# Values estimated by a neural network for possibly hypothetical materials (not calculations)

Crystal & Symmetry & Functional & Static dielectric constant \\
\hline
orthorhombic SrZr₂O₅ & No. 63 & ML-r2SCAN meta-GGA & 16.3 \\
monoclinic LiMg₂Al₂PTe₄ & No. 5 & ML-r2SCAN meta-GGA & 8.3 \\
Fr2Ca3S4 & Ibam & ML-r2SCAN and r2SCAN+rVV10 & 8.4 \\
triclinic ordered CdTe₀.₇₅S₀.₂₅ & No. 1 & ML-r2SCAN and r2SCAN+rVV10 & 10.6 \\
BaGa4O7 & Pmn21 & ML-r2SCAN meta-GGA & 12.6 \\
Ra5Te4Se6F50 & Cc & ML-r2SCAN and r2SCAN+rVV10 & 7.5 \\
orthorhombic Sr₂Ga₂Te₅ & No. 33 & ML-r2SCAN meta-GGA & 13.8 \\
monoclinic LaNiO₃ & No. 11 & ML-r2SCAN meta-GGA & 24.4 \\
rhombohedral K₇Ta(TeO₄)₆ & No. 148 & ML-r2SCAN meta-GGA & 11.4 \\
monoclinic GdMnTeO₆ & No. 12 & ML-r2SCAN+U and HSE06 & 13.1 \\
orthorhombic K₂Li₆Te₃S & No. 36 & ML-r2SCAN meta-GGA & 8.9 \\
Ca4AsI5 & C2/m & ML-r2SCAN and r2SCAN+rVV10 & 8.3 \\
monoclinic Li₂GaO(BO₃) & No. 14 & ML-r2SCAN meta-GGA & 5.73 \\
monoclinic Y₂Al₂GeTe₇ & No. 3 & ML-r2SCAN and r2SCAN+rVV10 & 18.1 \\
monoclinic Gd₃Fe₂Bi₃O₁₂ & No. 4 & ML-r2SCAN+U, with HSE06's ε∞ & 27.6 \\
trigonal YPtSbO₆ & No. 163 & ML-r2SCAN, with HSE06's ε∞ & 11.4 \\